Estimates for ideal, clean interfaces

We ran surrogate r2SCAN+rVV10 on the Fm-3m VH2(111)/P6_3/mcm Sc5Si3(0001) interface and found that its interfacial work of separation is 2.2 J/m².

We ran surrogate r2SCAN+rVV10 on P63/mmc Zn(0001) on P-1 Ca2V2O7(100) (remark: this method failed a lab check: work of separation) and found that its interfacial work of separation is 0.75 J/m².